Estimated by a model fitted to DFT

| Formula | Symmetry | System | Theory | Remark | Result |
|---|---|---|---|---|---|
| 4H-SiC | - | 1NN complex of interstitial Co with interstitial Li | ML-predicted HSE06 | shallow levels aren't counted | +1/0 ionization level above the VBM 2.35 eV |
| InGaZnO4 | P2/m | W substituting for In beside F replacing an O atom, an ordered alloy | ML-estimated HSE06 | shallow levels aren't counted | +4/+3 charge-state transition energy above the VBM 1.73 eV |
| monoclinic HfO2 | P21/c | Lu_Hf-Fe_i pair | ML-HSE06 | shallow levels aren't counted | position of the +3/+2 level above the VBM 1.02 eV |
| β-Ga2O3 | - | complex of Lu on the Ga site and N on the O site | ML-HSE06 | shallow levels aren't counted | 0/-1 level, VBM-referenced 2.4 eV |
| rhombohedral LaAlO3 | - | complex of Hf replacing an Al atom and Sc on the La site | estimated HSE06 | shallow levels aren't counted | transition level above valence band (+2/+1) 0.1 eV |
| zinc-blende GaP | F-43m | one S atom in place of a host P atom and the K_Ga substitutional defect on neighbouring sites | ML-predicted HSE06 | shallow levels aren't counted | transition level above valence band (+1/0) 0.28 eV |
| wurtzite AlN | P63mc | Fe on Al's site next to a vacancy of N | ML-predicted HSE06 | shallow levels aren't counted | thermodynamic charge transition level (+2/+1) from the valence band 1.16 eV |
| bulk hexagonal BN | - | extra Cu atom between lattice sites in the first coordination shell of N occupying one B site | ML-predicted HSE06 | shallow levels aren't counted | E(0/-1) − E_VBM 4.35 eV |
| diamond (C) | - | nearest-neighbour pair of P at a site normally held by C and Ga occupying one C site | ML-estimated HSE06 | shallow levels aren't counted | transition level above valence band (+1/0) 0.59 eV |
| zinc-blende GaSb | - | O at a site normally held by Sb immediately neighbouring a single Ti atom replacing Ga | surrogate HSE06 | shallow levels aren't counted | thermodynamic charge transition level (+2/0) from the valence band 0.06 eV |
| HfZrO4 | Pc | S_O-W_Hf complex, an ordered alloy | estimated HSE06 | shallow levels aren't counted | thermodynamic charge transition level (+8/+6) from the valence band 0.77 eV |
| monoclinic ZrO2 | - | N at an interstitial site with Hf at a site normally held by Zr as its nearest neighbour | estimated HSE06 | shallow levels aren't counted | +2/+1 level, VBM-referenced 2.04 eV |
| rutile TiO2 | P42/mnm | C on O's site next to N on O's site | ML-HSE06 | shallow levels aren't counted | transition level above valence band (+1/-1) 2.91 eV |
| diamond cubic Si | Fd-3m | complex of an Ag_Si substitution and manganese substituting for silicon | surrogate HSE06 | shallow levels aren't counted | +1/0 level, VBM-referenced 0.15 eV |
| c-In2O3 | - | La on In's site next to S on O's site | ML-predicted HSE06 | shallow levels aren't counted | +6/+4 level, VBM-referenced 0.67 eV |
| wurtzite BeO | P63mc | complex of As substituting for O and a Zr_Be substitution | ML-estimated HSE06 | shallow levels aren't counted | transition level for +4/+3 relative to the VBM 0.63 eV |